We used a machine-learned model to estimate what the named method would give for every value below; these are not calculations or measurements. Some random noise has been added.

Our ML-predicted HSE06 estimate of the neutral-state binding energy for a defect pair in SiGe, ordered as zinc blende (the real alloy is random) with a single B interstitial next to Pd at a site normally held by Ge is 3.2 eV.
The predicted segregation energy per atom (most stable interface position minus a position inside the semiconductor) for the Bi-on-Si substitution at the junction of Zn and SiGe(110) (remark: an idealized interface), using ML-predicted r2SCAN, is -1.5 eV.
In the ML-predicted HSE06 description of the In_Ga substitutional defect and the Al interstitial on neighbouring sites in GaP (F-43m), the pairing energy (isolated neutral defects minus neutral pair, positive if bound) is 0.94 eV.
[ML-predicted r2SCAN] The segregation energy (minimum dopant energy over interface sites minus its energy within the semiconductor) for Sn substituting for Si in the interfacial region of NiGe/SiGe(001) (remark: an idealized interface) is -0.5 eV.
According to ML-predicted r2SCAN+rVV10, the work of separation after relaxation for IrO2(100) (rutile structure) covered first with H at an areal density of 9.4 nm^-2 and then with CuPd(110) (remark: this method has passed no lab check, and failed one on pairs that react) equals 1.80 J/m2.
Note on GeO2 (P3121) with one S atom in place of a host O atom sitting right next to Cr at an interstitial site: pair stabilization energy (energy saved by combining two neutral defects into a neutral complex) with ML-predicted HSE06 is 0.1 eV.
For a complex of one Hf atom in an interstitial position and Al occupying one Ga site at nearest-neighbour separation in Ga2O3 (C2/m), we find the ML-predicted HSE06 binding energy (energy released when two neutral defects form a neutral pair) to be about 1.0 eV.
Property: segregation energy; system: an interface between Pd and SiGe(110) containing an extra Zn atom between lattice sites (remark: an idealized interface); ML-predicted r2SCAN value: -2.5 eV.
With exchange and correlation described by ML-predicted r2SCAN, the work of adhesion (energy per area to part the interface into relaxed surfaces, leaving the impurity where the energy is lower) for a film of Ta(110) on HfO2(101) (tetragonal zirconia structure) with an amount of N equivalent to 1/4 ML at the interface (remark: not checked against measurements) is 1.8 J/m2.
Question: For the Li-on-Ge substitution with an extra H atom between lattice sites as its nearest neighbour in Ge, what is the pair stabilization energy (energy saved by combining two neutral defects into a neutral complex) in ML-predicted HSE06? Answer: 1.90 eV.
With exchange and correlation described by ML-predicted r2SCAN, the segregation energy (final minus initial energy as the dopant leaves the semiconductor interior for the best interface site) for an interface between ScCo and Si(110) containing interstitial H (remark: an idealized interface) is about -1.4 eV.
For an interface between ZrC (rock salt) and Si(110) containing the Mg_Si substitutional defect (remark: an idealized interface), we find the ML-predicted r2SCAN segregation energy (dopant energy at the best interface site minus that inside the semiconductor) to be -3.11 eV.
The ML-predicted r2SCAN result for the interface segregation energy (referenced to the dopant inside the semiconductor, negative if the best interface site attracts it) of an interstitial Zn atom at the interface of Si(111) with an overlayer of Mo8P5 (remark: an idealized interface) is -2.2 eV.
Note on Au(001) deposited over Mg impurities at 2.6e14 cm⁻² on WB(112) (α-MoB structure) (remark: this method has passed no lab check, and failed one on pairs that react): work of separation (relaxed separated slabs minus the joined interface, per unit area, with the impurity on its preferred side) with ML-predicted r2SCAN+rVV10 is 2.5 J/m².
Entry for an interface holding F impurities at 3.7e14 cm⁻² between Ir(111) and B-ended aluminium diboride-type VB2(0001) (remark: not checked against measurements): ML-predicted r2SCAN relaxed work of adhesion = 0.9 J/m².
